# A fitted model's guesses for materials that may not exist

PbLiPS$_4$ (Pnma) | ML-DFT-HSE06 | predicted energy band gap: 2.90 eV
Al$_2$OsPa (Fm$\bar{3}$m) | ML-DFT-r2SCAN (remark: without LO-TO splitting) | ω$_{max}$(Γ): 281 cm⁻¹
AgCu$_3$ (P2$_1$/m) | ML-DFT-r2SCAN | formation energy: 0.09 eV/atom
calcium stannate(10$\bar{1}$7) surface (R$\bar{3}$c) | an ML model of the study of adsorption in HSE06 (starting from r2SCAN's structures) | CO adsorption energy (HSE06): -0.76 eV
Cr$_2$O$_5$La (C2/c) | ML-r2SCAN+U | bulk modulus B: 170 GPa
In0.3125Ga0.6875As0.75Sb0.25/In0.4375Al0.25Ga0.3125P on AlAs0.6875P0.3125(001) | ML-HSE06+SOC (remark: this method failed a lab check) | band offset VBM(first layer) − VBM(second layer): 1.18 eV
amorphous Al46Si44Sc10 oxide | ML-DFT-r2SCAN (remark: a learned potential made the glass) | predicted band gap (tail states included): 4.34 eV
AlMnGe$_2$(001) surface (Cmcm) | ML-DFT-r2SCAN | surface energy per unit area: 0.84 J m⁻²
Rh$_3$SrY$_2$ (Cmmm) | ML-DFT-r2SCAN | predicted energy band gap: 0.00 eV
amorphous Ta0.8Y0.2O2.3 on GaN | ML-r2SCAN with hybrid band edges (remark: a learned potential made the glass; this method failed a lab check) | electron injection barrier: 1.41 eV
GaP$_{0.3125}$As$_{0.6875}$/Ga$_{0.3125}$Al$_{0.6875}$As grown on GaAs(001) | ML-HSE06+SOC (remark: this method failed a lab check) | band offset CBM(second layer) − CBM(first layer): 0.08 eV
chlorine in titanium at 550 K | ML-DFT-r2SCAN | Gibbs free energy of grain boundary segregation: -0.39 eV
ScAg/Ge(111) Schottky contact | ML-r2SCAN with HSE06 band edges (remark: this method failed a lab check) | electron injection barrier: 0.31 eV
Re(0001) on BaO(001) (rock salt structure) | ML-r2SCAN+rVV10 with HSE06 band edges | electron injection barrier: 0.95 eV
a-SiO$_2$/a-HfO$_2$ (Ge oxide layer, 10.9×10¹⁴ cations cm⁻²) | ML-DFT-r2SCAN (remark: a learned potential made the glass; this method failed a lab check; the HfO2 is largely crystalline) | Vth change: -0.060 V
CdIn$_2$Hg$_2$Au$_2$La$_2$Pd$_9$(001) surface (Amm2) | ML-RPBE | DFT (RPBE) adsorption energy for O*: 1.95 eV
Hf$_4$Mn$_2$GeSi(12$\bar{3}$2) surface (R$\bar{3}$m) | ML-DFT-r2SCAN | vacuum work function: 3.75 eV
Cu$_2$SrGeSe$_4$(01$\bar{1}$2) surface (P3$_2$21) | ML-DFT-r2SCAN | ionization potential (IP): 4.98 eV
Fe$_{16}$K$_4$GeTe$_{19}$ (C2) | ML-DFT-r2SCAN | formation energy: -0.29 eV/atom
NaBiSe$_2$O$_8$ (P$\bar{1}$) | ML-DFT-HSE06 | predicted energy band gap: 4.76 eV
NiSrO$_2$(110) surface (Cmcm) | ML-DFT-r2SCAN | surface energy per unit area: 0.82 J m⁻²
AlMgLiK$_3$SbAs$_2$ (Ibam) | ML-r2SCAN+rVV10 | predicted energy band gap: 1.63 eV
tin in cobalt at 550 K | ML-DFT-r2SCAN | Gibbs free energy of grain boundary segregation: -0.65 eV
Ge$_{16}$Si$_{19}$As$_{12}$Se$_{53}$ glass | ML-r2SCAN+rVV10 (remark: a learned potential made the glass) | elastic modulus: 19.6 GPa